## Ge₄O₁₁Tl₂ (P1̄)
ML-r2SCAN+rVV10 shifted to the HSE06 gap results
birefringence Δn at long wavelengths: 0.052

## Ag₆Sr₂Zn₃ (R3̄c)
ML-r2SCAN meta-GGA results
intensity reflection coefficient at 650 nm: 73.8 %

## CoF₆Zn₂ (R3)
ML-r2SCAN+U results
vibrational Helmholtz free energy at 298 K: 12 meV atom⁻¹

## Gd₂S₃ (R3̄m)
ML-r2SCAN+SOC results
linear spin-splitting coefficient of the conduction band: 0.0000 eV Å

## C₂HfMgN (P4/mmm)
ML-r2SCAN meta-GGA results
longitudinal speed of sound: 7.01 km/s

## Sr4MgO5 (I4/m)
ML-r2SCAN meta-GGA results
energy separation between the two lowest conduction bands: 0.87 eV

## MoTc6Co (P-6m2)
ML-r2SCAN meta-GGA results
intensity reflection coefficient at 633 nm: 66.0 %

## EuPb (Cmcm)
ML-r2SCAN meta-GGA results
average phonon frequency: 72.0 1/cm

## Ga₂In₉Sc₃ (Immm)
ML-r2SCAN meta-GGA results
imaginary part of the interband dielectric function at 0.75 eV: 81

## GaSb₃Se₆ (Pnma)
ML-r2SCAN+rVV10 results
Poisson's ratio: 0.283

## Bi4AuSn (C2/m)
ML-r2SCAN meta-GGA results
66 component of the elastic stiffness tensor in Voigt notation: 16.0 GPa

## CdKPrS₄Zn (P3m1)
ML-r2SCAN meta-GGA results
hydrostatic piezoelectric strain coefficient (magnitude): 4.09 pC/N

## In₃Ni₄Sc (P4/mmm)
ML-r2SCAN meta-GGA results
solar absorptance of an opaque sample: 43.3 %

## Fe₈Ge₁₂O₄₈Sc₉ (C2)
ML-r2SCAN meta-GGA results
energy by which FM order is favored over the best competing order: -13 meV per magnetic atom

## Mn₂O₆SnTi (R3)
ML-r2SCAN+U shifted to the HSE06 gap results
refractive index perpendicular to the c axis at 589 nm: 2.24

## B₆Fe₁₉Lu₅ (P6/mmm)
ML-r2SCAN meta-GGA results
DOS(EF): 0.430 per eV per atom